Ca2SnO4 in Pbam, (010) surface
functional: ML-DFT (r2SCAN)
ionization potential: 5.09 eV

copper beryllium oxide (CuBe9O10) in C2/m, (1 1 3) face
functional: ML-r²SCAN+U+rVV10
ionization potential: 6.22 eV